MgZnFeF6 in P-1, triclinic by ML-r2SCAN+U and HSE06 => total infrared intensity 2162 km/mol
Cu2LuO4 in C2/c, monoclinic by ML-r2SCAN and PBEsol+U => total infrared intensity 3270 km/mol
MgZn2As2 in P-3m1 by ML-DFT (r2SCAN) => total infrared intensity 2299 km/mol
Cr3W4O14 in P-1, triclinic by ML-r2SCAN+U and HSE06 => total infrared intensity 23179 km/mol
Nd2LiIO6 in I-4m2, tetragonal by ML-r2SCAN and HSE06 => total infrared intensity 7386 km/mol
PdAs2O6 in Pmna by ML-DFT (r2SCAN) => total infrared intensity 5131 km/mol
Cs2SrH4 in I4/mmm by ML-DFT (r2SCAN) => total infrared intensity 12674 km/mol
KFe3(TeO4)2(OH)6 in P3m1 by ML-r2SCAN+U and HSE06 => total infrared intensity 22907 km/mol
ZnHg2MgSe4 in I-42m, tetragonal by ML-r2SCAN+U+rVV10 and PBEsol+U => total infrared intensity 1698 km/mol
VOF3 in P1 by ML-r2SCAN+rVV10 and r2SCAN => total infrared intensity 2584 km/mol
Al3Sr3P5 in R-3c, rhombohedral by ML-r2SCAN+rVV10 and r2SCAN => total infrared intensity 6013 km/mol
ZnW2O6 in Cc by ML-r2SCAN+U and PBEsol+U => total infrared intensity 14560 km/mol
La7Ta3O18 in P1 by ML-DFT (r2SCAN) => total infrared intensity 32619 km/mol
Ba2PN3 in Cmce, orthorhombic by ML-DFT (r2SCAN) => total infrared intensity 7862 km/mol
ZnY2Se4 in Pnma, orthorhombic by ML-DFT (r2SCAN) => total infrared intensity 2171 km/mol
NiBaO2 in R-3m, rhombohedral by ML-DFT (r2SCAN) => total infrared intensity 1863 km/mol
RbCO2F in P2_1/m, monoclinic by ML-r2SCAN and HSE06 => total infrared intensity 2306 km/mol
LiRb2BP2 in C2/m, monoclinic by ML-r2SCAN+rVV10 and r2SCAN => total infrared intensity 2380 km/mol
Ni2BaTeO6 in P1, triclinic by ML-r2SCAN+U and HSE06 => total infrared intensity 5564 km/mol
CoAl6O12 in Cmcm, orthorhombic by ML-r2SCAN and HSE06 => total infrared intensity 19590 km/mol
HgGeH6 in R-3, rhombohedral by ML-r2SCAN and HSE06 => total infrared intensity 5456 km/mol
AgO(PO4) in P212121 by ML-r2SCAN+U and HSE06 => total infrared intensity 6126 km/mol
Cs4In2S5 in P-1 by ML-r2SCAN+rVV10 and r2SCAN => total infrared intensity 2222 km/mol
Be3MgO7 in Pnma, orthorhombic by ML-PBEsol+U => total infrared intensity 5753 km/mol
Bi5Se3S2Cl3F2 in C2/m, monoclinic by ML-r2SCAN+rVV10 and r2SCAN => total infrared intensity 7221 km/mol
LiNd3GeSe7 in P6_3, hexagonal by ML-DFT (r2SCAN) => total infrared intensity 3457 km/mol
Gd12Nb3VO28 in C2/m by ML-DFT (r2SCAN) => total infrared intensity 46403 km/mol
TaCu2O3 in C2/m, monoclinic by ML-DFT (r2SCAN) => total infrared intensity 5154 km/mol
GeO in P6cc, hexagonal by ML-r2SCAN+rVV10 and r2SCAN => total infrared intensity 1466 km/mol
GdNa3F6 in P2_1/c, monoclinic by ML-r2SCAN and HSE06 => total infrared intensity 1927 km/mol
K2Co3P2O8(OH)2 in C2/m by ML-r2SCAN+U and HSE06 => total infrared intensity 11981 km/mol
Nb2CaF12 in P-1, triclinic by ML-r2SCAN+U+rVV10 and HSE06 => total infrared intensity 4797 km/mol